Surrogate-model predictions

Calculations on I-42m V3S(101) on Pmmn Cu3Al(100) with ML-r2SCAN+rVV10 yield an interfacial work of separation of 2.77 J m-2. With ML-r2SCAN+rVV10, we obtain for orthorhombic Sr2PdO3(001) on cubic ThO2(110) an interfacial work of separation of 1.47 J m-2. Calculations on P63mc CdS(0001)A on P-6m2 InSe(0001) with ML-r2SCAN+rVV10 yield an interfacial work of separation of 0.28 J m-2. With ML-r2SCAN+rVV10, we obtain for P-6m2 MoP(10-11) on Fm-3m PbSe(110) (remark: this method failed a lab check: work of separation) an interfacial work of separation of 1.65 J m-2.